Machine-learning estimates, not calculations

| compound | method | remark | work of separation [J/m²] |
|---|---|---|---|
| Pm-3m YbHg(100) on P-62m CaAgAs(10-10) | ML-estimated r²SCAN+rVV10 | this method failed a lab check: work of separation | 2.23 |
| cubic PbTiO3(110) on Li2S(110) | ML-estimated r²SCAN+rVV10 | - | 1.4 |
| SrAgP(10-12) on PbS(111) | ML-estimated r²SCAN+rVV10 | - | 0.82 |
| Cmcm CrB(111) on I4/mmm ZrAl3(001) | ML-estimated r²SCAN+rVV10 | - | 3.64 |
| Ca3Ti2O7(100) on Ba4Sb2O(001) | ML-estimated r²SCAN+rVV10 | - | 0.68 |
| MgPd(111) on TbZn(111) | ML-estimated r²SCAN+rVV10 | - | 2.87 |
| CrB4(101) on CsPbCl3(100) | ML-estimated r²SCAN+rVV10 | this method failed a lab check: work of separation | 0.65 |
| LaZn(111) on WS2(0001) | ML-estimated r²SCAN+rVV10 | this method failed a lab check: work of separation | 1.08 |
| TiO2(110) (P42/mnm) on BiF3(101) | ML-estimated r²SCAN+rVV10 | - | 0.85 |
| PdHg(110) on Hf(10-11) | ML-estimated r²SCAN+rVV10 | - | 3.23 |
| interface between Ca(001) and RuB2(110) | ML-estimated r²SCAN+rVV10 | this method has passed no lab check, and failed one on pairs that react | 2.46 |
| TiSi2(001) (Fddd) on Sb2Te2Se(0001) | ML-estimated r²SCAN+rVV10 | this method failed a lab check: work of separation | 0.74 |
| AuZn(100) on YInO3(10-10) | ML-estimated r²SCAN+rVV10 | this method failed a lab check: work of separation | 1.67 |
| Ag(111) on HfIr3(111) | ML-estimated r²SCAN+rVV10 | - | 3.31 |
| R-3c NdAlO3(0001) on R-3m Cs2O(0001) | ML-estimated r²SCAN+rVV10 | - | 0.58 |
| Mo(111) on SnSb2Te4(0001) | ML-estimated r²SCAN+rVV10 | this method failed a lab check: work of separation | 2.14 |
| MnGa(001) on Mo3Ga(100) | ML-estimated r²SCAN+rVV10 | - | 4.3 |
| Sn(100) on InGaAs2(100) [zincblende (110)] | ML-estimated r²SCAN+rVV10 | this method failed a lab check: work of separation | 0.84 |
| Fd-3m YIr2(110) on Pm-3m MgPd(100) | ML-estimated r²SCAN+rVV10 | - | 3.4 |
| BaMg2P2(0001) on SbI3(0001) | ML-estimated r²SCAN+rVV10 | - | 0.44 |
| TaAs2(20-1) on TiIr3(100) | ML-estimated r²SCAN+rVV10 | - | 3.7 |
| P6422 TaSi2(0001) on Fm-3m Ni(100) | ML-estimated r²SCAN+rVV10 | - | 5.3 |
| HfSi(110) on Na2S5(011) | ML-estimated r²SCAN+rVV10 | this method failed a lab check: work of separation | 1.82 |
| Ag2BaSnSe4(010) on CaCd2Sb2(0001) | ML-estimated r²SCAN+rVV10 | - | 0.36 |